Estimates, from a fitted model

For each compound: ML-estimated shear modulus G [GPa]; ML-estimated Debye characteristic temperature [K]; ML-estimated incompressibility [gigapascals]; ML-estimated maximum zone-centre phonon frequency [wavenumbers]
Zr2CrFe: 46, 327, 125, 266
RbTe3F19: 8, 180, 11.2, 739
Ba3SrHfHg3O9: 35, 246, 85, 654
La0.48Gd0.52: 17, 154, 31.7, 110
CoPCu2: 59, 334, 144, 375
NiBMo: 150, 589, 292, 603
Ba0.42Ni4Sb8.45Sn3.55: 43, 264, 76, 211
Er2CdSn2 (P4/mbm, tetragonal): 39, 235, 68, 185
Zr6SiGeC4: 120, 562, 165, 621
La2Sb3: 30, 221, 58, 163
Sc3AlCN: 100, 650, 134, 616
Ge3Al2Ni3O12: 90, 645, 192, 879
Zn0.6Cu1.4: 48, 347, 122, 237
CsSeCAs: 5.4, 117, 12.6, 1405
Zr2GeCS4: 34, 320, 65, 687
Hg2Rh6: 72, 288, 196, 228
Cs3BaB2Pd3F17: 11, 197, 26.7, 903
Cr2GeB: 110, 565, 185, 623
LiVPt2F14: 14, 231, 24.3, 732
PTaO4: 52, 399, 78, 1154
Tb6HfTe6Se3O32: 34, 312, 69, 878
Ca2TiGeO6: 110, 661, 178, 804
TaCrNi: 100, 383, 228, 346
Fe0.7Ru0.3: 110, 468, 198, 275
NbCr2SbO8: 110, 607, 186, 850
Na1.002Al1.024Si1.919Ge0.06O6: 90, 766, 136, 1111
Ho2GeN: 75, 357, 116, 420
Cs2Al2P2O7: 23, 329, 40.1, 1078
Zr0.95Hf0.05C0.82: 140, 607, 197, 636
Ba5Bi3: 15, 140, 28.9, 117
TePt2: 38, 202, 121, 200
CaYCoCuO5 (P4/mmm, tetragonal): 69, 459, 124, 676